Estimates for ideal, clean interfaces

* hexagonal Os (0001)/cubic Nb₃Al₂C (100) stack: surrogate r²SCAN+rVV10 work of separation 4.8 J/m²